All values below are estimates from a machine-learned model of what the named method would give, not calculations or measurements. Some random noise has been added.

For Ir (111) on O-terminated delafossite-type PtCoO$_{2}$ (0001) with 12.5 atoms/nm² of N where the two meet (remark: not checked against measurements), we find the ML-estimated DFT (r2SCAN) work of separation after relaxation to be about 0.0 J m-2.
Note that the ML-estimated r2SCAN+rVV10 relaxed interfacial work of separation for a layer of Pd (111) on a substrate of Pt-terminated delafossite-type PtCoO$_{2}$ (0001) with O impurities at 1.3e15 cm⁻² sandwiched between them (remark: this method has passed no lab check, and failed one on pairs that react) is about 3.1 J m-2.
Using ML-estimated r2SCAN+rVV10, we find that the relaxed interfacial work of separation for the W (110)/V-terminated A15-type V$_{3}$Si (001) junction incorporating 0.92 ML of H (remark: this method has passed no lab check, and failed one on pairs that react) is about 3.3 J m-2.
This section concerns Nb (110) on anti-CdI2-type Ta$_{2}$C (01$\bar{1}$1) with S impurities at 3.4e14 cm⁻² where the two meet (remark: this method has passed no lab check, and failed one on pairs that react), whose work of separation after relaxation in ML-estimated r2SCAN+rVV10 is 2.3 J m-2.
Question: For the RuAl (110)/rhenium diboride-type ReB$_{2}$ (10$\bar{1}$0) junction incorporating 1.3e15 Ti atoms per square centimetre (remark: this method has passed no lab check, and failed one on pairs that react), what is the separation energy per unit area (after relaxation, impurity kept on the side that minimizes the energy) in ML-estimated r2SCAN+rVV10? Answer: 5.1 J m-2.
With ML-estimated DFT (r2SCAN), the work of separation for Rh (001) on lithium niobate-type LiNbO$_{3}$ (11$\bar{2}$0) with a sheet density of 3.7e14 S atoms per cm² between them (remark: not checked against measurements) is about 0.2 J m-2.
The ML-estimated DFT (r2SCAN) prediction for the relaxed separation work (lower of the values for leaving the impurity on the film or on the substrate) of Pt (111) deposited over a sheet density of 2.9e14 F atoms per cm² on delafossite-type PtCoO$_{2}$ (01$\bar{1}$2) (remark: not checked against measurements) is 1.2 J m-2.
This section concerns CuZn (110) in contact with Mg-terminated cubic perovskite-type KMgF$_{3}$ (001) across an interface containing 4.2 F atoms per square nanometre (remark: this method failed a lab check: a work of adhesion's change between two substrates), whose impurity-modified work of separation in ML-estimated r2SCAN+rVV10 is 0.45 J m-2.
The film-substrate work of separation (including relaxation, with the impurity remaining on the surface where it is more stable) that ML-estimated r2SCAN+rVV10 assigns to Fe2P-type Pd$_{2}$Si (10$\bar{1}$1) coated with Cu (111), with N at 5.9 atoms per nm² at the boundary (remark: this method has passed no lab check, and failed one on pairs that react) is about 2.5 J m-2.
ML-estimated r2SCAN+rVV10 | Bi (0001) on W-terminated tungsten carbide-type WC (0001) with N at an areal density of 12.0 nm^-2 where the two meet (remark: this method has passed no lab check, and failed one on pairs that react) | impurity-modified work of separation | 0.91 J m-2
In this work, the work of separation after relaxation for a layer of Re (0001) on a substrate of Si$_{3}$N$_{4}$ (0001) (β-silicon nitride type) with 8.0e14 atoms/cm² of C sandwiched between them (remark: not checked against measurements) at the ML-estimated DFT (r2SCAN) level is 3.0 J m-2.
Within the ML-estimated r2SCAN+rVV10 approximation, the film-substrate work of separation (including relaxation, with the impurity remaining on the surface where it is more stable) for W-terminated CuAl2-type W$_{2}$B (001) coated with Pd (001), with S at 4.9 atoms per nm² at the boundary (remark: this method has passed no lab check, and failed one on pairs that react) takes the value about 2.87 J m-2.
For the Al$_{3}$Sc (111)-on-rock salt-type HfC (001) interface carrying an amount of H equivalent to 3/4 ML (remark: this method has passed no lab check, and failed one on pairs that react), the interfacial work of separation (both surfaces relaxed, impurity retained by the one that binds it more strongly) expected from ML-estimated r2SCAN+rVV10 is 1.5 J m-2.
With exchange and correlation described by ML-estimated r2SCAN+rVV10, the relaxed separation energy per unit area for Ru (0001) on rock salt-type MgO (001) with 8.0e14 atoms/cm² of B where the two meet (remark: this method failed a lab check: a work of adhesion's change between two substrates) is 2.0 J m-2.
The ML-estimated r2SCAN+rVV10 interfacial work of separation for the interface between Al$_{3}$Sc (111) and Al-terminated 211 MAX-type V$_{2}$AlC (0001) containing 0.92 ML of F (remark: this method has passed no lab check, and failed one on pairs that react) is about 1.0 J m-2.
The short answer is that the ML-estimated DFT (r2SCAN) relaxed work of separation for the Ag (001)/scheelite-type HfGeO$_{4}$ (001) interface after the addition of F at a coverage of 0.85 ML (remark: not checked against measurements) is about 0.85 J m-2.
Next is the K (110)/Hf-terminated aluminium diboride-type HfB$_{2}$ (0001) junction incorporating 6.3 atoms/nm² of F (remark: not checked against measurements), where ML-estimated DFT (r2SCAN) puts the film-substrate work of separation (including relaxation, with the impurity remaining on the surface where it is more stable) at 0.6 J m-2.
The interfacial work of separation (both surfaces relaxed, impurity retained by the one that binds it more strongly) that ML-estimated r2SCAN+rVV10 assigns to calcite-type CaCO$_{3}$ (10$\bar{1}$4) coated with Rh (111), with 3.7 atoms/nm² of Al at the boundary (remark: this method failed a lab check: a work of adhesion's change between two substrates) is 0.9 J m-2.
